Neural-network predictions for real and hypothetical materials:

At the ML-r2SCAN+rVV10 level, Ba2RhP [R3m] shows a K0 of 23.6 GPa.
According to ML-r²SCAN, tetragonal Rh2Ir2Pt [I4/mmm, tetragonal] has a plasma energy of 7.96 eV.
At the ML-r²SCAN level, Nb2CoIr9 [P4/mmm] shows a formation energy per atom of -0.43 eV per atom.
According to an ML model of a learned potential, a-Ga7Si4As44Te9Se36 has a density ρ of 4.45 g cm⁻³.
At the ML-r²SCAN level, trigonal CaMg2Hg6 [P-3m1, trigonal] shows an elastic shear modulus of 9.1 GPa.
At the ML model of the study of a defect (r2SCAN, against HSE06's band edges, with one trapped carrier's self-interaction removed) level, zirconium-site niobium (Nb_Zr) in orthorhombic zirconium(IV) sulfide [Pca2_1, orthorhombic] (remark: further charges may be stable) shows a formation energy of the defect with the Fermi level at mid-gap, under growth conditions that favour it of 0.68 eV.
At the ML-r2SCAN+rVV10 level, the (30-31) facet of hexagonal PaGe2 [P6/mmm, hexagonal] shows a surface formation energy of 1.34 J/m2.
According to ML-r²SCAN, a crystalline Ag3Re gate on a-ZrO2, interfacial oxygen 2 nm⁻² (remark: a learned potential made the glass) has an unrelaxed work of adhesion of 1.79 J/m2.